crystal	space group	method	formation energy per atom including spin-orbit coupling [eV per atom]
Pt$_3$Sn$_4$TaSe$_4$S$_{12}$	P$\bar{1}$, #2	ML-r2SCAN+rVV10	-0.54
FeNi$_7$O$_8$	I4/mmm, #139	ML-r2SCAN meta-GGA	-1.24
AuGa$_3$Ca$_4$	P4/mmm, #123	ML-r2SCAN meta-GGA	-0.56
LaCaIr2N2	P-4m2	ML-r2SCAN meta-GGA	-0.91
Zn$_5$VSc$_2$B$_2$	P4/mbm, #127	ML-r2SCAN meta-GGA	-0.31
Rh$_3$Sn$_2$Sc$_5$Ca$_3$	Cm, #8	ML-r2SCAN meta-GGA	-0.67
In$_3$Sc$_3$Sb$_{10}$O$_{24}$	P2$_1$, #4	ML-r2SCAN meta-GGA	-1.92
V$_2$GdCs$_3$O$_8$	P$\bar{3}$m1, #164	ML-r2SCAN meta-GGA	-2.74